A fitted model's guesses for real and hypothetical materials (not first-principles results)

| Crystal | Method | Result |
|---|---|---|
| Ba2ZnSb2(011)/InGa3N4(010) [wurtzite (11-20)] heterointerface | ML-r²SCAN+rVV10 with HSE06 band edges | conduction band offset (Ba2ZnSb2 relative to InGa3N4) 0.02 eV |
| I41/amd LuPO4(100) on R-3c Al2O3(01-12) | ML-r²SCAN+rVV10 with HSE06 band edges | conduction band offset (LuPO4 relative to Al2O3) -0.57 eV |